According to ML-r²SCAN on a learned potential's paths, Va_Zr migration in GaZrSi (P6_3/mmc, #194) (path: the easiest) has a migration barrier of 2.6 eV.
According to ML-r²SCAN on a learned potential's paths, La migration by the vacancy mechanism in LaNbO4 (I41/amd) (charge: 3, path: the easiest) has a migration barrier of 2.0 eV.
At the ML-r²SCAN+rVV10 on a learned potential's paths level, Te migration by the vacancy mechanism in PaNb3Ni6Te11 (P21/m) (path: the easiest) shows a migration barrier of 1.5 eV.
According to ML-r²SCAN+U on a learned potential's paths, Va_Ca migration in WCaO4 (P2/c, #13) (ion charge: 2, path: the easiest) has a migration barrier of 1.5 eV.
According to ML-r²SCAN on a learned potential's paths, Ni hopping between interstitial positions in AgNi8Ca3 (R-3m, #166) (path: the easiest) has a migration barrier of 0.5 eV.
According to ML-r²SCAN on a learned potential's paths, Ca migration by the interstitial mechanism in SmMgCa (P-62m) (path: the easiest) has a migration barrier of 0.2 eV.
At the ML-HSE06 on a learned potential's paths level, Va_F migration in CsAgB2F8 (P-1, #2) (ion charge: 2, path: the easiest) shows a migration barrier of 0.3 eV.
According to ML-r²SCAN+U on a learned potential's paths, Pd hopping between interstitial positions in V2PdNiO8 (P-3m1, #164) (ion charge: 3, path: the easiest) has a migration barrier of 1.2 eV.
At the ML-r²SCAN+rVV10 on a learned potential's paths level, Va_Nd migration in NdSbS3 (Pnma, #62) (ion charge: 3, path: the easiest) shows a migration barrier of 1.8 eV.
At the ML-HSE06 on a learned potential's paths level, Cu migration by the vacancy mechanism in Cu2InGaS4 (I-4) (charge: 1, path: the easiest) shows a migration barrier of 1.1 eV.
According to ML-r²SCAN on a learned potential's paths, Mg migration by the vacancy mechanism in MgBe3S4 (R3m) (charge: 2, path: the easiest) has a migration barrier of 0.9 eV.
At the ML-r²SCAN+rVV10 on a learned potential's paths level, S migration by the vacancy mechanism in Rb3Tl2Cr5S10 (R3) (charge: -2, path: the easiest) shows a migration barrier of 0.8 eV.
According to ML-HSE06 on a learned potential's paths, Mg hopping between interstitial positions in MgS (P-6, #174) (ion charge: 2, path: the easiest) has a migration barrier of 0.8 eV.
According to ML-r²SCAN+rVV10 on a learned potential's paths, Va_Ag migration in AlCd2AgSe4 (I-42m, #121) (ion charge: 1, path: the easiest) has a migration barrier of 1.1 eV.
According to ML-HSE06 on a learned potential's paths, Ba hopping between interstitial positions in FeInBa2O5 (P6_3/mmc, #194) (ion charge: 2, path: the easiest) has a migration barrier of 0.6 eV.
At the ML-r²SCAN on a learned potential's paths level, Va_O migration in SnTi3O8 (P-1, #2) (ion charge: -2, path: the easiest) shows a migration barrier of 1.0 eV.
At the ML-HSE06 on a learned potential's paths level, Va_O migration in Ge3ZrO8 (P-1, #2) (ion charge: -2, path: the easiest) shows a migration barrier of 1.1 eV.
At the ML-r²SCAN on a learned potential's paths level, Ca hopping between interstitial positions in CNAS (NbAl3Ca3Si2O14) (ion charge: 2, path: the easiest) shows a migration barrier of 0.4 eV.
According to ML-HSE06 on a learned potential's paths, Va_Al migration in AlInP2 (I-42d, #122) (ion charge: 3, path: the easiest) has a migration barrier of 2.1 eV.
According to ML-r²SCAN on a learned potential's paths, Va_Ra migration in Sc2Ra3O5S (P4/mmm, #123) (ion charge: 2, path: the easiest) has a migration barrier of 2.1 eV.
At the ML-HSE06 on a learned potential's paths level, Va_Y migration in YP5 (P2_1/m, #11) (ion charge: 3, path: the easiest) shows a migration barrier of 1.7 eV.
At the ML-r²SCAN on a learned potential's paths level, Mo hopping between interstitial positions in Nb9B4Mo6 (R3, #146) (path: the easiest) shows a migration barrier of 0.5 eV.
According to ML-HSE06 on a learned potential's paths, Va_Pd migration in Pd3Sb2S8 (P-3m1, #164) (ion charge: 2, path: the easiest) has a migration barrier of 1.4 eV.
According to ML-r²SCAN on a learned potential's paths, Va_Zn migration in Zn3CdS4 (P-43m, #215) (ion charge: 2, path: the easiest) has a migration barrier of 1.3 eV.
According to ML-HSE06 on a learned potential's paths, Va_Hg migration in MoFeHgO4 (I-4m2, #119) (ion charge: 1, path: the easiest) has a migration barrier of 0.6 eV.
According to ML-r²SCAN+rVV10 on a learned potential's paths, Va_Te migration in Zr2LiTe4 (P2/m, #10) (path: the easiest) has a migration barrier of 1.2 eV.
At the ML-HSE06 on a learned potential's paths level, S migration by the vacancy mechanism in HfS2 (P-3m1) (charge: -2, path: the easiest) shows a migration barrier of 1.7 eV.
According to ML-r²SCAN on a learned potential's paths, Va_Ag migration in Ag2GeS3 (Cmc2_1, #36) (ion charge: 1, path: the easiest) has a migration barrier of 0.3 eV.
At the ML-r²SCAN on a learned potential's paths level, Va_Ag migration in GaAg3SrSe4 (C2/c, #15) (ion charge: 1, path: the easiest) shows a migration barrier of 0.2 eV.
According to ML-r²SCAN+U on a learned potential's paths, Va_Sr migration in Ruddlesden-Popper Mn2Sr3O7 (ion charge: 2, path: the easiest) has a migration barrier of 2.6 eV.
According to ML-r²SCAN on a learned potential's paths, Mn migration by the vacancy mechanism in CrMn2C (Cmcm) (path: the easiest) has a migration barrier of 1.4 eV.
At the ML-HSE06 on a learned potential's paths level, Cd migration by the vacancy mechanism in Nb12CdW2O37 (I41/a) (charge: 2, path: the easiest) shows a migration barrier of 2.6 eV.